Formula  Symmetry  Theory  Interband ε2 (2 eV)
CaNi$_2$P$_4$  Fddd, orthorhombic  ML-r²SCAN  12.0
Hf$_3$GeS$_2$  Immm, orthorhombic  ML-r²SCAN  8.9